# Neural-network predictions for materials that may not exist

Calculations on Mg vacancy diffusion in CdMgS2 (space group R3m) (ion charge: 2, path: the easiest) with ML-r²SCAN+rVV10 on a learned potential's paths yield an activation barrier for hopping of 0.98 eV.
With ML-r²SCAN on a learned potential's paths, we obtain for migration of the Pt interstitial in Cu5Pt5La2 (space group Pmmm) (path: the easiest) an activation barrier for hopping of 0.91 eV.